| compound | symmetry | theory | volume [Å³ per atom] |
|---|---|---|---|
| Au6 Mn1 Ni2 | C2/m, monoclinic | ML-r2SCAN | 16 |
| Sc2Si3 | Pmmn | ML-PBEsol | 17 |
| As5 F1 Rh6 | C2/m, monoclinic | ML-r²SCAN+rVV10 | 15 |
| As1 Pd1 Tm1 | Pnma, orthorhombic | ML-r2SCAN | 19 |
| Zr6ZnIn | P4/mmm | ML-r2SCAN | 21 |
| In4 La2 Zn5 | Fmmm, orthorhombic | ML-r2SCAN | 23 |
| Cu1 Hf1 Sc2 | P4/mmm, tetragonal | ML-PBEsol | 19 |
| Al2 Cu1 Rh1 | Fm3̄m, cubic | ML-r2SCAN | 13 |
| Na2Re3Se6 | C2/c | ML-r2SCAN | 23 |
| Co7 Cu1 O40 Si16 | P1, triclinic | ML-r²SCAN+U | 12 |
| Ge8 S48 Sn15 Zr1 | P1, triclinic | ML-r²SCANh | 26 |
| NbMnRh2B2 | P6/mmm | ML-r2SCAN | 12 |
| C9 Mg1 Rb1 Te2 | Pmna, orthorhombic | ML-r²SCAN+rVV10 | 18 |
| praseodymium stannate | Fd3̄m, cubic | ML-r2SCAN | 14 |
| Cd2 Ge4 Mg1 Zn1 | Pc, monoclinic | ML-r2SCAN | 22 |
| F1 Mo1 Se3 Ti1 | P3m1, trigonal | ML-r²SCAN+rVV10 | 19 |